About these data: all values are estimated by a machine-learned model of the named method and are neither calculated nor measured. Some random noise has been added.

The ML-HSE06 value of the stepwise interstitial binding energy for the S4V complex in Si after capturing the Zr_i defect (remark: all defects neutral) is about 2.08 eV.
Modelling a defect pair in SiGe, ordered as zinc blende (the real alloy is random) with Ca at a site normally held by Si next to interstitial B with ML-HSE06, one finds that the complex binding energy (sum of the two neutral formation energies minus that of the neutral pair) is 3.40 eV.
When the nearest-neighbour configuration of the F interstitial and the Ga-on-Ge substitution in SiGe is treated with ML-HSE06, the pair binding strength (energy by which the neutral pair lies below its separate neutral constituents) is 1.3 eV.
The neutral binding energy (referenced to the two isolated neutral defects, positive if pairing is favoured) that ML-HSE06 assigns to Ru occupying one Ge site adjacent to Li at an interstitial site in germanium is about 1.2 eV.
Entry for a monovacancy immediately neighbouring substitutional Zn in germanium: ML-HSE06 binding energy (energy released when two neutral defects form a neutral pair) = 0.9 eV.
The ML-HSE06 number for the total complex binding energy (summed formation energies of the neutral constituents minus that of the neutral cluster) of a dopant-vacancy complex of composition ZnMg2V in Si is 5.2 eV.
Turning to the Pt-on-Ge substitution and an interstitial Zn atom side by side in SiGe (F-43m), the ML-HSE06 neutral binding energy (referenced to the two isolated neutral defects, positive if pairing is favoured) amounts to about 1.59 eV.
The binding energy (cost of moving the two defects far apart, all species neutral) that ML-HSE06 assigns to one Ag atom in an interstitial position paired with the S_i defect at nearest-neighbour distance in SiGe is 1.0 eV.
Our ML-HSE06 estimate of the binding energy for Ge (Fd-3m) containing one Ga atom in place of a host Ge atom and the Zn_i defect as nearest neighbours (remark: all defects neutral) is about 1.50 eV.
System: the nearest-neighbour pair of Fe on the Si sublattice and Cr substituting for Si in Si; functional: ML-HSE06; pair binding energy (energy of the isolated neutral defects minus that of the neutral pair): 1.9 eV.
Evaluating the binding energy (drop in energy from two distant neutral defects to one neutral pair) for Co at an interstitial site directly beside the N_Si substitutional defect in SiGe, ordered as zinc blende (the real alloy is random) with ML-HSE06 gives 1.7 eV.
With exchange and correlation described by ML-HSE06, the neutral binding energy (referenced to the two isolated neutral defects, positive if pairing is favoured) for Zr occupying one Ge site with interstitial W as its nearest neighbour in SiGe, ordered as zinc blende (the real alloy is random) is about 1.1 eV.
Result for the Sc_i defect and Bi on the Ge sublattice in adjacent positions in the SiGe (F-43m) lattice, ML-HSE06 level, pair dissociation energy (energy needed to split the neutral pair into isolated neutral defects): 0.0 eV.
The ML-HSE06 data give the neutral complex binding energy for the 1NN complex of one Ga atom in place of a host Ge atom with the B-on-Si substitution in SiGe, ordered as zinc blende (the real alloy is random) as -0.01 eV.
The table lists the ML-HSE06 binding energy of the added interstitial for the defect in Si made by adding an interstitial Nb atom to a complex of one vacancy and four Sb on adjoining lattice sites (remark: all defects neutral) as about 1.85 eV.
In this work, the defect-pair binding energy for a complex of one Ta atom in place of a host Ge atom and the Te_Ge substitutional defect at nearest-neighbour separation in germanium (remark: all defects neutral) at the ML-HSE06 level is about 1.23 eV.
The ML-HSE06 result for the total cluster binding energy of the Se3BiV cluster in silicon (remark: all defects neutral) is 9.8 eV.
In the case of Nb substituting for Si and Bi occupying one Ge site on neighbouring sites in SiGe, ordered as zinc blende (the real alloy is random) (remark: all defects neutral), the defect-defect binding energy from ML-HSE06 is about 1.5 eV.
